Calculated results with some random noise added

zinc-blende BAs (F-43m), Zn hopping between interstitial positions, +2 charge state
functional: approximate r²SCAN
3D migration energy barrier Em: 0.83 eV

alpha-Al2O3 (R-3c), Mg on Al's site next to Mg on Al's site
functional: approximate HSE
binding energy for Mg_Al^{0} + Mg_Al^{0} → (Mg_Al–Mg_Al)^{0} (positive if bound): 0.45 eV

hexagonal La2O3 (P-3m1), complex of a Hf substitutional on La and a F substitutional on O
functional: approximate HSE
binding energy for F_O^{-} + Hf_La^{-} → (F_O–Hf_La)^{2-} (positive if bound): 0.47 eV

zircon-type HfSiO4, complex of an interstitial H atom and a La substitutional on Hf
functional: approximate HSE
charge-state transition level (2+/+) referenced to the VBM: 0.21 eV

β-Ga2O3, complex of a Ti substitutional on Ga and a S substitutional on O
functional: approximate HSE
binding energy for S_O^{2+} + Ti_Ga^{+} → (S_O–Ti_Ga)^{3+} (positive if bound): -1.15 eV

baddeleyite-type HfO2, complex of an interstitial Li atom and an Al substitutional on Hf
functional: approximate HSE
charge-state transition level (+/0) under the CBM: 4.77 eV

zinc-blende GaAs (F-43m), In on Ga's site next to O on As's site
functional: approximate HSE
binding energy for neutral pair from neutral constituents (positive if bound): 0.39 eV

CdTe (cadmium telluride), complex of an interstitial H atom and a P substitutional on Te
functional: approximate HSE
binding energy for Fermi level in the middle of the gap (positive if bound): 1.61 eV

LaAlO3 (R-3c), H migration by the interstitial mechanism, rhombohedral, charge -1
functional: approximate HSE
ΔEm for migration in the (0 0 1) plane: 1.42 eV

Si, complex of Ge on a lattice site and C on a lattice site
functional: approximate HSE
binding energy for neutral pair from neutral constituents (positive if bound): -0.01 eV

4H-SiC (P63mc), complex of interstitial C and a Si-on-C antisite defect
functional: approximate HSE
remark: Si_C–C_i(+2) has rearranged away from the named sites
charge-state transition level (2+/0) under the CBM: 0.79 eV

TiO2 (P42/mnm), Cr migration by the interstitial mechanism, rutile, charge +3, unpaired electrons: 3
functional: approximate r²SCAN
remark: By the program's test, r2SCAN's top is a crossing of two electronic states, and not a smooth saddle
migration barrier along [0 0 1]: 1.56 eV